Ni$_3$V$_2$O$_8$ (nickel vanadium oxide) (P2$_1$/c), at 300 K by ML-r²SCAN+U -> isotopically pure lattice thermal conductivity 10.3 W/(m K)
Cd$_2$Ga$_3$P$_3$Se$_2$ (P-42m), at 300 K by ML-r²SCAN+rVV10 -> isotopically pure lattice thermal conductivity 8.1 W/(m K)
Pb$_2$Co(SeO$_3$)$_2$Cl$_2$ (Pnnm), at 300 K by ML-r²SCAN+U -> isotopically pure lattice thermal conductivity 0.82 W/(m K)
SrZnF$_4$ (strontium zinc fluoride) (Cmc2$_1$), at 300 K by ML-r²SCAN+rVV10 -> isotopically pure lattice thermal conductivity 1.46 W/(m K)
P4S5 (P21/m), temperature: 300 by ML-r²SCAN+rVV10 -> mean lattice thermal conductivity with one isotope of each element at 300 K by the Boltzmann equation in r2SCAN 2.01 W/(m K)
In$_2$GaN$_3$ (indium gallium nitride) (C2/c) by ML-r2SCAN -> mean lattice thermal conductivity with one isotope of each element at 300 K by the Boltzmann equation in r2SCAN 19.0 W/(m K)
Ca$_2$ZnS$_3$ (calcium zinc sulfide) (Cmc2$_1$), temperature: 300 by ML-r2SCAN -> mean lattice thermal conductivity with one isotope of each element at 300 K by the Boltzmann equation in r2SCAN 4.2 W/(m K)
BaMg$_3$Cr$_4$O$_{16}$ (barium magnesium chromium oxide) (Cmcm), temperature: 300 by ML-r2SCAN -> mean lattice thermal conductivity with one isotope of each element at 300 K by the Boltzmann equation in r2SCAN 2.13 W/(m K)